Machine-learning estimates for real and hypothetical materials.

Q: What does ML-r2SCAN+U give for NaTeO₃ [#9]?
A: The net magnetic moment μ is 0.000 μ_B/atom.

Task: estimate the ML-r2SCAN result for Cd₂PdBa [#63].
Answer: net magnetic moment μ 0.000 μ_B/atom